| Compound | Method | Remark | W_sep [J/m^2] |
|---|---|---|---|
| cubic silver oxide (110) on cubic cadmium sulfide (110) | ML-r²SCAN+rVV10 | this method failed a lab check | 1.09 |
| tetragonal copper aluminum disulfide (110) on cubic silicon (110) | ML-r²SCAN+rVV10 | this method failed a lab check | 1.88 |
| bcc tungsten (110) on hexagonal BaAgSb (11-20) | ML-r²SCAN+rVV10 | this method failed a lab check | 2.22 |
| hexagonal barium nickelate (11-20) on β-ZrMo2O8 (001) | ML-r²SCAN+rVV10 | this method failed a lab check | 1.19 |
| tetragonal lead chlorofluoride (001) on cubic iridium (100) | ML-r²SCAN+rVV10 | this method failed a lab check | 1.28 |
| orthorhombic silver metagermanate (001) on cubic barium stannate (100) | ML-r²SCAN+rVV10 | this method failed a lab check | 1.80 |
| I4/mmm NbPd3(001) on P4mm BaTiO3(110) | ML-r²SCAN+rVV10 | this method failed a lab check | 2.17 |
| fcc gold (111) on cubic lanthanum monoselenide (100) | ML-r²SCAN+rVV10 | this method failed a lab check | 1.94 |
| chalcopyrite silver aluminum telluride (110) on hexagonal molybdenum ditelluride (0001) | ML-r²SCAN+rVV10 | this method failed a lab check | 0.21 |
| rhombohedral SnSb2Te4 (0001) on perovskite lanthanum rhodate (110) | ML-r²SCAN+rVV10 | this method failed a lab check | 0.98 |
| orthorhombic YGe3 (001) on cubic copper tantalum sulfide (100) | ML-r²SCAN+rVV10 | this method failed a lab check | 0.97 |
| cubic ruthenium aluminide (110) on cubic gallium arsenide (100), coincidence cell 2 | ML-r²SCAN+rVV10 | this method failed a lab check | 2.69 |
| monoclinic strontium metaniobate (011) on chalcopyrite silver indium telluride (001) | ML-r²SCAN+rVV10 | this method failed a lab check | 0.46 |
| cubic sodium sulfide (110) on hexagonal BaAgSb (10-10) | ML-r²SCAN+rVV10 | this method failed a lab check | 0.56 |
| Im-3 IrAs3(100) on Pm-3m SrTiO3(100) | ML-r²SCAN+rVV10 | this method failed a lab check | 0.81 |
| tetragonal dimolybdenum boride (101) on orthorhombic dinickel germanide (101) | ML-r²SCAN+rVV10 | this method failed a lab check | 4.49 |
| tetragonal zirconia (100) on tetragonal tin dioxide (100) | ML-r²SCAN+rVV10 | this method failed a lab check | 1.34 |
| trigonal lanthanum oxysulfide (01-11) on hexagonal boron nitride (0001) | ML-r²SCAN+rVV10 | this method failed a lab check | 0.38 |
| P63/mmc Re(0001) on P-3m1 HfS2(0001) | ML-r²SCAN+rVV10 | this method failed a lab check | 1.33 |
| cubic magnesium aluminate (100) on tetragonal copper gallium diselenide (101) | ML-r²SCAN+rVV10 | this method failed a lab check | 1.27 |
| cubic aluminum phosphide (110) on β-In2S3 (001) | ML-r²SCAN+rVV10 | this method failed a lab check | 1.16 |
| Fd-3m Ti2C(111) on I41/amd ScVO4(110) | ML-r²SCAN+rVV10 | this method failed a lab check | 3.75 |
| R-3m RbLaSe2(11-20) on P-3m1 SnS2(0001) | ML-r²SCAN+rVV10 | this method failed a lab check | 0.28 |
| γ-Sr2GeSe4 (100) on orthorhombic yttrium orthoaluminate (100) | ML-r²SCAN+rVV10 | this method failed a lab check | 0.79 |